Surrogate-model predictions

| Crystal | Method | Remark | W_sep [J/m^2] |
|---|---|---|---|
| Pd7Se4(010) deposited on LaSe(100) | estimated r2SCAN+rVV10 | - | 2.33 |
| PtGe2(110) deposited on PaN(100) | estimated r2SCAN+rVV10 | - | 2.04 |
| TaGe2(10-11) deposited on Ir(110) | estimated r2SCAN+rVV10 | - | 4.68 |
| Fe(111) deposited on NaHoS2(0001) | estimated r2SCAN+rVV10 | this method failed a lab check: work of separation | 1.17 |
| Pm-3m MgPd(100) on F-43m CdSe(100) | estimated r2SCAN+rVV10 | this method failed a lab check: work of separation | 1.75 |
| I4/mmm Bi2O2Se(101) on R-3m MgAl2Se4(0001) | estimated r2SCAN+rVV10 | - | 0.27 |
| ScB2(10-11) deposited on AlSb(110) | estimated r2SCAN+rVV10 | this method failed a lab check: work of separation | 1.67 |
| ScGe2(021) deposited on CuTe(001) | estimated r2SCAN+rVV10 | - | 0.4 |
| Pr(0001) deposited on FeF2(001) | estimated r2SCAN+rVV10 | this method failed a lab check: work of separation | 2.58 |
| YIr2(110) deposited on LiB3O5(100) | estimated r2SCAN+rVV10 | this method failed a lab check: work of separation | 1.58 |
| Ccce AuSn4(010) on P4/mmm MnPt(101) | estimated r2SCAN+rVV10 | - | 1.94 |
| Ti3InN(100) deposited on BaHI(001) | estimated r2SCAN+rVV10 | this method failed a lab check: work of separation | 0.43 |
| Pm-3m NdCd(110) on Pnma Ca3SiO(100) | estimated r2SCAN+rVV10 | this method failed a lab check: work of separation | 1.3 |
| Nb3Pt(110) deposited on tetragonal MoO2(100) | estimated r2SCAN+rVV10 | - | 3.69 |
| Nb6C5(11-1) deposited on SrPd5(11-21) | estimated r2SCAN+rVV10 | - | 3.77 |
| WSi2(001) deposited on KPrS2(0001) | estimated r2SCAN+rVV10 | this method failed a lab check: work of separation | 0.28 |